Task: estimate the ML-r²SCAN+rVV10 result for Cl6 Li2 Pb1 Sn1 (space group R3, No. 146).
Answer: hole mass 2.82 m0

Q: What does ML-r²SCAN+rVV10 give for ordered ZnTe0.5Se0.5 (space group Cm, No. 8) (remark: without LO-TO splitting)?
A: The top zone-centre optical mode is 211 cm^-1.

Task: estimate the ML-r²SCAN with hybrid band edges result for Si0.7Hf0.3O1.22N0.52 on an In2AsP substrate (remark: a learned potential made the glass; this method failed a lab check).
Answer: conduction band discontinuity (Si0.7Hf0.3O1.22N0.52 minus In2AsP) 3.57 eV

Q: What does ML-r2SCAN give for Pt8 Sn1 Zn2 (space group P4/mmm, No. 123)?
A: The ΔH_f is -0.37 eV atom⁻¹.

Q: What does ML-r²SCAN+rVV10 give for the (0001) face of ordered Mg0.5Cd0.5O (space group R-3m, No. 166)?
A: The E_vac − E_VBM is 4.91 eV.

Task: estimate the ML-r2SCAN result for the (010) face of Cs2 S1 Se2 (space group Cmc2_1, No. 36).
Answer: E_vac − E_VBM 3.40 eV

Q: What does ML-r²SCAN+rVV10 with HSE06 band edges give for the cubic K3OI (100)/tetragonal barium titanate (110) heterojunction?
A: The valence-band offset (K3OI minus BaTiO3) is 1.61 eV.

Task: estimate the ML-r2SCAN result for Nb3 O16 P4 Ta1 (space group I4_1md, No. 109) (remark: without LO-TO splitting).
Answer: top zone-centre optical mode 1152 cm^-1

Task: estimate the ML-r²SCAN+U result for As2 Fe1 O14 P4 (space group P1, No. 1).
Answer: ΔH_f -2.09 eV atom⁻¹

Task: estimate the ML-r²SCAN with hybrid band edges result for beryllium oxide on an indium phosphide substrate (remark: a learned potential made the glass; this method failed a lab check).
Answer: conduction band discontinuity (BeO minus InP) 4.07 eV

Q: What does ML-r²SCAN+rVV10 with HSE06 band edges give for the orthorhombic BaPd (010)/rhombohedral barium titanate (11-20) interface (remark: this method failed a lab check)?
A: The φ_Bn is 0.12 eV.

Q: What does ML-PBEsol+U give for Mo1 O6 V2 (space group P4_2/mnm, No. 136) (remark: without LO-TO splitting)?
A: The top zone-centre optical mode is 775 cm^-1.